Properties predicted by machine learning for possibly hypothetical materials (not calculations).

a TiCr2 contact to SiGe(001) was studied in ML-r2SCAN with HSE06 band edges (remark: this method failed a lab check), where its p-type SBH equals 0.45 eV. Within ML-r2SCAN with HSE06 band edges, a MgEr contact to GaN(10-10) (remark: this method failed a lab check; 4f levels left out) is found to have a p-type SBH of 2.40 eV. a Ni2P contact to GaAs(001) was studied in ML-r2SCAN with HSE06 band edges (remark: this method failed a lab check), where its p-type SBH equals 0.50 eV. Within ML-r2SCAN with HSE06 band edges, VIr3 on Si(001) (remark: this method failed a lab check) is found to have a p-type SBH of 0.44 eV. Within ML-r2SCAN with HSE06 band edges, LaTe on AlGaN2(0001) (remark: this method failed a lab check) is found to have a p-type SBH of 3.50 eV. Re on ZnO(10-10) was studied in ML-r2SCAN with HSE06 band edges (remark: this method failed a lab check), where its p-type SBH equals 2.51 eV. Within ML-r2SCAN with HSE06 band edges, a ScPt contact to Ga2AsP(110) (remark: this method failed a lab check) is found to have a p-type SBH of 0.90 eV. Mo8P5 on GaN(10-10) was studied in ML-r2SCAN with HSE06 band edges (remark: this method failed a lab check), where its p-type SBH equals 2.35 eV. Within ML-r2SCAN with HSE06 band edges, a Hf2Ni contact to ZnSe(110) (remark: this method failed a lab check) is found to have a p-type SBH of 1.69 eV. a RhTe2 contact to GaP(001) was studied in ML-r2SCAN with HSE06 band edges (remark: this method failed a lab check), where its p-type SBH equals 0.86 eV. Within ML-r2SCAN with HSE06 band edges, RhAs on diamond(110) (remark: this method failed a lab check) is found to have a p-type SBH of 1.12 eV. an Au3Cu contact to Si(111), with segregated Er was studied in ML-r2SCAN with HSE06 band edges (remark: this method failed a lab check; 4f levels left out), where its p-type SBH equals 0.61 eV. Within ML-r2SCAN with HSE06 band edges, a Pt2Ge contact to H-terminated diamond(111) (remark: this method failed a lab check) is found to have a p-type SBH of 0.52 eV. La2Sb on AlAs(110) was studied in ML-r2SCAN with HSE06 band edges (remark: this method failed a lab check), where its p-type SBH equals 1.35 eV. Within ML-r2SCAN with HSE06 band edges, Cu3Se2 on AlGaN2(10-10) (remark: this method failed a lab check) is found to have a p-type SBH of 2.11 eV. YIr on AlGaAs2(001) was studied in ML-r2SCAN with HSE06 band edges (remark: this method failed a lab check), where its p-type SBH equals 1.16 eV.